# Properties predicted by machine learning for real and hypothetical materials (not simulated directly)

## Fm-3m Pb(110) on P63/mmc MoSe2(0001)
ML-r2SCAN+rVV10 with HSE06 band edges results
remark: this method failed a lab check
Ec − EF at the interface: 0.4 eV

## Ho(10-10)/rhombohedral LaAlO3(0001) interface
ML-r2SCAN+rVV10 results
remark: this method failed a lab check
separation work: 1.8 J/m²

## ML WSe2/ZrSiS interface
ML-r2SCAN+rVV10 results
work per unit area to rigidly separate the interface: 0.3 J/m²

## WIr3/Ga2AsP(001)
ML-r²SCAN results
γ_int: 1.3 J/m²